Within ML-r2SCAN and HSE06, orthorhombic Cr1 Cu2 Li2 O8 V1 (space group Cccm) is found to have a static k value of 11. A Cr_Zn center in rhombohedral O1 P1 Y1 Zn1 (space group R3̄m) (in the growth that favours it most) was studied in ML-r2SCAN with HSE06 band edges (remark: further charges may be stable), where its energy of defect formation with the Fermi level at the gap centre equals 0.5 eV. RhSb on Cd2SeTe(001) was studied in ML-r2SCAN with HSE06 band edges (remark: this method failed a lab check), where its n-type Schottky barrier height equals 0.2 eV. Ca2HfWSe6 (space group I4132) was studied in ML-HSE06, where its electronic dielectric constant equals 9. orthorhombic Cs2 Te4 Zn3 (space group Ibam) was studied in ML-r2SCANh (remark: without LO-TO splitting), where its maximum zone-center phonon frequency (no LO-TO splitting) equals 204 cm-1. Within ML-HSE06, the monoclinic O6 S1 V2(001) surface (space group C2/c) (from the bulk band edges) is found to have an ionization potential of 6.6 eV. Ca3Hf2O7 (space group I4/mmm) was studied in ML-r2SCAN+rVV10, where its Tr(κ_L)/3 of the isotopically pure material at room temperature (BTE, r2SCAN functional) equals 2.6 W/(m·K). Within ML-r2SCAN with HSE06 band edges, a P_Si center in tetragonal Ag4 P8 Si1 (space group I4₁/a) (remark: further charges may be stable) is found to have a (0/+1) donor level above the valence band of 1.3 eV. Within ML-r2SCAN, orthorhombic Cd1 Cu1 Ge1 Li1 S4 (space group Pna2₁) is found to have a conduction-band effective mass of 0.26 m0. The (10-11) surface of Co2ZrGe (space group P63/mmc) was studied in ML-r2SCAN, where its surface formation energy equals 2.1 J/m2. glassy Ge₀.₁₄Sb₀.₂₅Se₀.₆₁ was studied in an ML model of a learned potential, where its mass density equals 4.7 g/cm^3. trigonal Br6 K1 Sc1 Sr1 (space group P3̄1c) was studied in ML-r2SCAN+rVV10, where its effective mass of holes equals 6 m0. Within ML-r2SCAN with HSE06 band edges, a Ba_Zr center in cubic Ba6 O8 Zr1 (space group Fm3̄m) (in the growth that favours it most) (remark: further charges may be stable) is found to have an energy of defect formation with the Fermi level at the gap centre of 1.4 eV. glassy hafnium silicon oxynitride (Si/(Hf+Si) = 0.39, N/(N+O) = 0.68) was studied in ML-r2SCAN with HSE06's shift (remark: a learned potential made the glass; this method failed a lab check), where its estimated optical gap E_opt from Tauc extrapolation equals 3.4 eV. Within ML-r2SCAN, Si₃Be on a-ZrO₂, interfacial oxygen 7 nm⁻² (remark: a learned potential made the glass; this method failed a lab check) is found to have an effective work function of 3.8 eV. Within ML-r2SCAN, monoclinic Ag8 Ba6 Cu4 Ni6 Y3 (space group Pm) is found to have a plasma frequency ω_p of 2.6 eV.